These calculated values have been blurred a little, so none is exact

monoclinic HfO2 [P21/c], defect pair of Hf-site Si and Hf-site Nb (Si_Hf–Nb_Hf) by approximate HSE06 hybrid DFT => acceptor ionization energy (0/-) 3.9 eV
monoclinic ZrO2, defect pair of O-site N and Zr-site Ge (N_O–Ge_Zr) by approximate HSE06 hybrid DFT => (3+/+) transition level above the valence band 1.97 eV